These calculated values have been blurred a little, so none is exact

When F on O's site next to a vacancy of O in alpha-quartz GeO2 [P3121] is calculated with approximate HSE06 hybrid DFT, the binding energy (positive if they attract) (between neutral defects) is 0.66 eV.
When the Al(Ge)–Ga(Ge) complex in diamond-cubic Ge is calculated with approximate HSE06 hybrid DFT (remark: Al_Ge–Ga_Ge(0) may not be converged; Al_Ge–Ga_Ge(-1) may not be converged), the transition level above valence band (0/-1) is 0.05 eV.
We ran approximate HSE06 hybrid DFT on the In(Ga)–Nᵢ complex in wurtzite GaN [P6₃mc, hexagonal] (remark: In_Ga–N_i(-1) is lower with its parts further apart) and found that its binding energy (positive if they attract) (In_Ga(0) + N_i(-1) → In_Ga–N_i(-1)) is -0.32 eV.
We ran approximate HSE06 hybrid DFT on Cu migration by the interstitial mechanism in TiO2 [I41/amd] (anatase, charge +1) and found that its migration barrier (in all three dimensions) is 0.4 eV.
We ran approximate r2SCAN meta-GGA on Na interstitial migration in orthorhombic YF₃ [Pnma, orthorhombic] (charge state +1) and found that its migration barrier (along [0 1 0]) is 1.51 eV.
When Hf on Al's site next to Hf on Al's site in α-Al2O3 [R-3c] is calculated with approximate HSE06 hybrid DFT (remark: some electrons of Hf_Al–Hf_Al(-3) may be the host's own), the transition level above valence band (-2/-3) is 7.4 eV.
When the Al(Sc)–Mg(Sc) complex in cubic Sc₂O₃ is calculated with approximate HSE06 hybrid DFT, the binding energy (positive if they attract) (Al_Sc(0) + Mg_Sc(0) → Al_Sc–Mg_Sc(0)) is -0.19 eV.
When the In(Hf)–Sn(Hf) complex in baddeleyite-type HfO₂ is calculated with approximate HSE06 hybrid DFT, the binding energy (positive if they attract) (In_Hf(-1) + Sn_Hf(0) → In_Hf–Sn_Hf(-1)) is 0.07 eV.
We ran approximate HSE06 hybrid DFT on a vacancy of Si next to interstitial F in 4H-SiC [P63mc] (remark: v_Si–F_i can rearrange into a lower defect; v_Si(-4) may not be converged; v_Si can rearrange into a lower defect) and found that its binding energy (positive if they attract) (Fermi level at the conduction band's bottom) is 1.13 eV.
We ran approximate HSE06 hybrid DFT on the C(O)–Hᵢ complex in alpha-quartz SiO₂ [P3₂21, trigonal] and found that its binding energy (positive if they attract) (between neutral defects) is 4.84 eV.
We ran approximate HSE06 hybrid DFT on the La(Zr)–W(Hf) complex in ordered Hf₀.₅Zr₀.₅O₂ [Pc, monoclinic] (ordered alloy phase) and found that its transition level above valence band (-2/-3) is 5.02 eV.
We ran approximate HSE06 hybrid DFT on the C(O)–Sn(In) complex in c-In₂O₃ and found that its binding energy (positive if they attract) (between neutral defects) is 0.39 eV.